Rough figures, taken from calculations and perturbed at random

Crystal  Symmetry  System  Method  Transition level above valence band (-1/-2) [eV]
polar orthorhombic hafnium oxide  Pca2$_{1}$  C substitutional on O next to a La substitutional on Hf  approximate HSE06  4.09